Within ML-DFT-HSE06, a carbon dopant on a manganese site in ZnMnSe2 in R3m (remark: further charges may be stable) is found to have a (0/-) acceptor level above the valence band of 1.82 eV.

Sulfur on the silver site in Be8Ag8SnGe3S20 in P2/m was studied in ML-r²SCAN+rVV10 with HSE06 band edges (remark: further charges may be stable), where its (0/-) acceptor level above the valence band equals 0.76 eV.

Within ML-DFT-HSE06, nitrogen on the indium site in ordered Sc0.25In0.75N in Pmmn (remark: further charges may be stable) is found to have a (0/-) acceptor level above the valence band of 1.76 eV.

Within ML-DFT-HSE06, a lithium dopant on a beryllium site in BeSiAsP in Cc (remark: further charges may be stable) is found to have a (0/-) acceptor level above the valence band of 0.05 eV.

As vacancy in Ga26BiAs27 in F-43m was studied in ML-r²SCAN with HSE06 band edges (remark: further charges may be stable), where its (0/-) acceptor level above the valence band equals 0.51 eV.

Si on N's site in Al3O3N in R-3m was studied in ML-r²SCAN with HSE06 band edges (remark: further charges may be stable), where its (0/-) acceptor level above the valence band equals 4.06 eV.

Within ML-r²SCAN with HSE06 band edges, the silver self-interstitial in AgFe(CO3)2 in R-3 (remark: further charges may be stable) is found to have a (0/-) acceptor level above the valence band of 2.72 eV.

Within ML-r²SCAN with HSE06 band edges, a beryllium dopant on a boron site in B2O3 in Cmc21 (remark: further charges may be stable) is found to have a (0/-) acceptor level above the valence band of 2.18 eV.

Sulfur on the vanadium site in MnV4S8 in P63/mmc was studied in ML-r²SCAN+rVV10 with HSE06 band edges (remark: further charges may be stable), where its (0/-) acceptor level above the valence band equals 0.77 eV.

Within ML-r²SCAN+rVV10 with HSE06 band edges, Mg on In's site in InSbS3 in Pnma (remark: further charges may be stable) is found to have a (0/-) acceptor level above the valence band of 0.25 eV.

Within ML-DFT-HSE06, a carbon dopant on a phosphorus site in Ag3Mg2P5O16 in P2/c (remark: further charges may be stable) is found to have a (0/-) acceptor level above the valence band of 1.06 eV.

Within ML-DFT-HSE06, a zirconium dopant on a silicon site in Si3N4 in Fd-3m (remark: further charges may be stable) is found to have a (0/-) acceptor level above the valence band of 4.80 eV.